Estimates, from a fitted model

In what follows, the ML-estimated zero-frequency dielectric constant of AlO is taken as 9. Students should remember that La3Fe15Ti5O37 has an ML-estimated static permittivity of 32. Cu2MnB2O6 has an ML-estimated static dielectric constant ε_s that is 8.4. Actually the ML-estimated static dielectric constant of Sr3Ge2.8Te1.2O11 is 3.86. The ML-estimated static dielectric constant of TiYbNbO6, for what it's worth, is 27.2. Per our discussion, KTa0.64Nb0.001O3.359 (potassium tantalum niobium oxide) has an ML-estimated static dielectric constant of 9. Moreover, Cu0.96K0.04InTe2 (copper potassium indium telluride) (I-42d, tetragonal) has an ML-estimated static dielectric constant of 12.2. The ML-estimated static dielectric constant ε(0) associated with Ru7TiO16 (ruthenium titanium oxide) is 29.9.